Estimated by a model fitted to DFT

estimated HSE06 gives the +3 state of Cr interstitial in YOF (rhombohedral) a migration barrier of 2.18 eV.

estimated HSE06 gives Ba_Si with a neighbouring V_Si [+2] in silicon a migration energy of 2.35 eV.

estimated HSE06 gives vacancy-mediated N diffusion in ZnO (P63mc) (wurtzite, on O's site, paired with a vacancy of O, charge -1) a kinetic barrier to long-range diffusion of 2.86 eV.

ML-HSE06 gives the +3 state of the Ni interstitial in Ga2O3 (β-phase) a hopping barrier for long-range diffusion of 0.59 eV.

estimated r2SCAN predicts that Mo in interstitial configuration in charge state +1 in ZnSe (zinc-blende) has a migration barrier of 0.91 eV.

ML-r2SCAN predicts that the Al interstitial with charge +1 in InGaZnO4 (P2/m) (ordered crystalline) has a long-range migration barrier of 1.22 eV.

surrogate HSE06 predicts that the interstitial In atom in the +3 charge state in 4H-SiC has a migration barrier of 2.39 eV.

ML-estimated r2SCAN predicts that Re_int carrying total charge +3 in BeO (P63mc) (wurtzite) has a migration enthalpy of 2.47 eV.

ML-estimated r2SCAN gives substitutional Te on the O sublattice diffusing with a O vacancy, q = 0 in SnO2 (rutile) an activation energy for migration of 3.26 eV.

surrogate r2SCAN gives the -1 state of Nb(Ga) diffusing via V(Ga) in zinc-blende GaAs an energy barrier for diffusion (excluding formation) of 2.04 eV.

ML-predicted r2SCAN predicts that the interstitial Be atom, q = 0 in BN (zinc-blende) has a migration barrier of 1.34 eV.

ML-estimated r2SCAN gives the S interstitial, q = +2 in zinc-blende GaSb an activation energy for migration of 0.97 eV.